Machine-learning estimates, not calculations

diamond cubic Si [Fd-3m], Au on Si's site next to Sc on Si's site | estimated hybrid DFT (HSE06) | association energy ((Au$_{\mathrm{Si}}$-Sc$_{\mathrm{Si}}$)$^{+1}$ from Au$_{\mathrm{Si}}^{+1}$ + Sc$_{\mathrm{Si}}^{0}$, > 0 is attractive): 1.68 eV
monoclinic HfO2 [P21/c], As on Hf's site next to interstitial Ni | ML-hybrid DFT (HSE06) | association energy ((As$_{\mathrm{Hf}}$-Ni$_{\mathrm{i}}$)$^{+2}$ from As$_{\mathrm{Hf}}^{+1}$ + Ni$_{\mathrm{i}}^{+1}$, > 0 is attractive): 0.38 eV
gallium(III) nitride, complex formed by Be at an interstitial site and F at an interstitial site (Be$_{\mathrm{i}}$–F$_{\mathrm{i}}$) | ML-hybrid DFT (HSE06) | association energy (Fermi level at the valence band maximum, > 0 is attractive): 0.16 eV
aluminum nitride, complex formed by a Mn dopant on an Al site and a Sc dopant on an Al site (MnAl–ScAl) | ML-estimated hybrid DFT (HSE06) (remark: shallow levels aren't counted) | E(+1/0) - E$_{VBM}$: 1.3 eV
rhombohedral yttrium oxyfluoride [R-3m], interstitial Sb diffusion, q = +1 | surrogate DFT (r2SCAN) | migration barrier: 1.43 eV
ordered Hf$_{0.5}$Zr$_{0.5}$O$_{2}$ [Pc], complex formed by a Cd dopant on a Hf site and a Re dopant on a Hf site (CdHf–ReHf), an ordered alloy | ML-estimated hybrid DFT (HSE06) | association energy ((Cd$_{\mathrm{Hf}}$-Re$_{\mathrm{Hf}}$)$^{+3}$ from Cd$_{\mathrm{Hf}}^{0}$ + Re$_{\mathrm{Hf}}^{+3}$, > 0 is attractive): 0.38 eV
4H-silicon carbide, complex formed by a C-on-Si antisite defect and a Ti dopant on a Si site (CSi–TiSi) | ML-hybrid DFT (HSE06) | association energy (Fermi level at the conduction band minimum, > 0 is attractive): 0.26 eV
zinc(II) selenide, complex formed by a Mo dopant on a Zn site and Fe at an interstitial site (Mo$_{\mathrm{Zn}}$–Fe$_{\mathrm{i}}$) | ML-predicted hybrid DFT (HSE06) | association energy ((Mo$_{\mathrm{Zn}}$-Fe$_{\mathrm{i}}$)$^{+2}$ from Mo$_{\mathrm{Zn}}^{+1}$ + Fe$_{\mathrm{i}}^{+1}$, > 0 is attractive): 0 eV
bixbyite indium(III) oxide [Ia-3], complex formed by a Na dopant on an In site and vanadium at an interstitial site | estimated hybrid DFT (HSE06) | association energy ((Na$_{\mathrm{In}}$-vanadium$_{\mathrm{i}}$)$^{+1}$ from Na$_{\mathrm{In}}^{-2}$ + vanadium$_{\mathrm{i}}^{+3}$, > 0 is attractive): 3.35 eV
CuAu-I ordered In$_{0.5}$Ga$_{0.5}$As, complex formed by a B dopant on an In site and a Ta dopant on an In site (BIn–TaIn), an ordered alloy | surrogate hybrid DFT (HSE06) | association energy ((B$_{\mathrm{In}}$-Ta$_{\mathrm{In}}$)$^{0}$ from B$_{\mathrm{In}}^{0}$ + Ta$_{\mathrm{In}}^{0}$, > 0 is attractive): 0.04 eV
diamond (carbon), complex formed by Mo at a substitutional site and Si at a substitutional site (MoC–SiC) | ML-hybrid DFT (HSE06) (remark: shallow levels aren't counted) | E(+1/0) - E$_{VBM}$: 3.23 eV
zircon (ZrSiO$_{4}$), complex formed by a Mn dopant on a Si site and a P dopant on a Si site (MnSi–PSi) | surrogate hybrid DFT (HSE06) | association energy ((Mn$_{\mathrm{Si}}$-P$_{\mathrm{Si}}$)$^{+3}$ from Mn$_{\mathrm{Si}}^{+2}$ + P$_{\mathrm{Si}}^{+1}$, > 0 is attractive): -0.47 eV